However they are worded, all statements below give machine-learned estimates of the named method's results, not calculations or measurements. Some random noise has been added.

We consider the In-on-Si substitution where nickel germanide meets silicon(100) (remark: an idealized interface), for which the estimated r²SCAN segregation energy (best interface site versus semiconductor bulk, negative values favour pile-up) is about -1.49 eV.
Question: For one C atom in place of a host Si atom at the junction of pentatantalum trisilicide and SiGe(100) (remark: an idealized interface), what is the minimum segregation energy (interface minus semiconductor interior, at the most favourable site) in estimated r²SCAN? Answer: -1.64 eV.
Estimated r²SCAN | the Ag_i defect at the boundary between silicon(100) and a film of ScCu (remark: an idealized interface) | segregation energy (final minus initial energy as the dopant leaves the semiconductor interior for the best interface site) | about -2.3 eV
Note on one Te atom in place of a host Si atom at the zirconium digermanide (C49)/silicon(100) interface (remark: an idealized interface): segregation energy per dopant atom with estimated r²SCAN is -1.6 eV.
The segregation energy (best interface site versus semiconductor bulk, negative values favour pile-up) that estimated r²SCAN assigns to the Zn-on-Si substitution at the interface of platinum monogermanide on silicon(111) (remark: an idealized interface) is about -1.49 eV.
Within the estimated r²SCAN approximation, the best-site segregation energy (interface minus semiconductor interior) for As on a host lattice site at the interface of TiCu₂Al (relaxed from COD 1541231) on silicon(110) (remark: an idealized interface) takes the value about -0.69 eV.
